| crystal | symmetry | case | theory | remark | result |
|---|---|---|---|---|---|
| Sc2TeSe2 | Fdd2 | - | ML-r2SCAN+rVV10 | - | estimated electronic band gap 0.71 eV |
| 1L Bi2Se3 on a NiSi2 (110) electrode | - | - | ML-r2SCAN+rVV10 with HSE06 band edges | this method failed a lab check | n-SBH -0.69 eV |
| yttrium oxytungstate (Y2WO6) | P42/mnm | at 300 K | ML-r²SCAN | - | monoisotopic lattice thermal conductivity 7.3 W/m-K |
| Ag2ZnSiTe4 | Pc | silver diffusion via vacancies, ion charge: 1, path: the easiest | ML-HSE06 on a learned potential's paths | - | migration barrier 0.55 eV |
| NiSi/c-BN (001) | - | - | ML-r2SCAN with HSE06 band edges | this method failed a lab check | n-SBH 3.03 eV |
| BaCu2Se2 | Pba2 | - | ML-r²SCAN | - | ε(0) 15.7 |
| a-AlPCaOx (Al:P:Ca = 70:24:6) | - | - | ML-r2SCAN+rVV10 | a learned potential made the glass | dens. 2.88 g/cm^3 |
| amorphous Nb0.57La0.31Ti0.12O2.13 | - | - | ML-r2SCAN with HSE06's shift | a learned potential made the glass; this method failed a lab check | estimated Tauc-plot optical bandgap 4.39 eV |
| Sr3P4 | Fdd2 | carbon incorporated on the phosphorus sublattice, in the growth that favours it most | ML-r2SCAN+rVV10 with HSE06 band edges | further charges may be stable | midgap formation energy 2.69 eV |
| AgTa0.75Nb0.25O3/Na0.5Ag0.5SbO3 heterostructure on PbSn0.75Ti0.25O3(001) | - | - | an ML model of a dielectric-dependent hybrid + spin-orbit coupling | this method failed a lab check | conduction band offset ΔEc (positive if lower in AgTa0.75Nb0.25O3) -1.53 eV |
| Rb2Na3V2CuS8 | Pmn21 | - | ML-r2SCAN+rVV10 | - | mh 4.6 m₀ |
| amorphous SiScMgOxNy (Si:Sc:Mg = 57:32:11, O:N = 73:27) | - | - | ML-r²SCAN | a learned potential made the glass | form. energy -2.61 eV atom⁻¹ |
| Ba3PbHf2O9 | P-3m1 | niobium incorporated on the hafnium sublattice | ML-r2SCAN with HSE06 band edges | further charges may be stable | (0/-) defect level above the top of the valence band 3.71 eV |
| In0.5625Al0.4375As0.375Sb0.625/AlSb on AlAs0.25Sb0.75(001) | - | - | ML-HSE06 + spin-orbit coupling | this method failed a lab check | conduction band offset ΔEc (positive if lower in In0.5625Al0.4375As0.375Sb0.625) 0.38 eV |
| ordered MgSe0.5S1.5 | Cmc21 | temperature: 300 | ML-r²SCAN | - | r2SCAN-BTE orientationally averaged lattice thermal conductivity at 300 K in the isotopically pure limit 4.1 W/m-K |
| Na2NbSbO6 | R3 | - | ML-r²SCAN | - | formation energy from the elements -2.23 eV atom⁻¹ |